Estimated by a model fitted to DFT

surrogate HSE06 run on HfZrO4 [Pc], nearest-neighbor pair of Mg on the Hf site and As substituting for Hf, an ordered alloy (remark: shallow levels aren't counted) finished: location of ε(+1/-1) above the valence band edge = 1.13 eV
surrogate HSE06 run on wurtzite GaN, complex of an extra, interstitial Li atom and an extra, interstitial N atom (remark: shallow levels aren't counted) finished: position of the +1/0 level above the VBM = 1.72 eV
surrogate HSE06 run on beta-Si3N4, Cd on Si's site next to interstitial Be (remark: shallow levels aren't counted) finished: 0/-2 level, VBM-referenced = 4.74 eV
ML-estimated HSE06 run on monoclinic ZrO2 [P21/c], complex of Ga substituting for Zr and a vacant Zr site (remark: shallow levels aren't counted) finished: ε(0/-1) referenced to the valence band edge = 1.14 eV
ML-HSE06 run on HfO2 [Pca21], complex of selenium in place of one oxygen atom and interstitial carbon (remark: shallow levels aren't counted) finished: +4/0 level, VBM-referenced = 3.13 eV
ML-estimated HSE06 run on α-quartz SiO2, single H interstitial as a nearest neighbour of a vacant Si site (remark: shallow levels aren't counted) finished: E(-1/-2) − E_VBM = 4.89 eV
surrogate hybrid DFT (HSE06) run on 4H-SiC [P63mc], As on C's site next to vanadium (V, which isn't a vacancy) on C's site (remark: shallow levels aren't counted) finished: triple donor level (2+/3+) above E_v = 0.01 eV
ML-HSE06 run on zinc-blende GaAs, O on the As site paired with O in place of one As atom (remark: shallow levels aren't counted) finished: +2/0 level relative to the VBM = 0.48 eV
ML-HSE06 run on α-Al2O3, C on O's site next to Sn on Al's site (remark: shallow levels aren't counted) finished: transition level above valence band (+7/+5) = 0.21 eV
ML-HSE06 run on diamond-cubic Ge, extra, interstitial lithium atom beside interstitial iron (remark: shallow levels aren't counted) finished: thermodynamic charge transition level (+2/+1) from the valence band = 0.18 eV
estimated HSE06 run on diamond cubic Si, Co at an interstitial site in the first coordination shell of P occupying one Si site (remark: shallow levels aren't counted) finished: position of the +1/0 level above the VBM = 0.85 eV
ML-predicted HSE06 run on bulk 2H-MoS2, Mg at a site normally held by Mo as a nearest neighbour of the Hf_Mo substitutional defect (remark: shallow levels aren't counted) finished: energy of the -1/-2 transition above the valence band top = 0.7 eV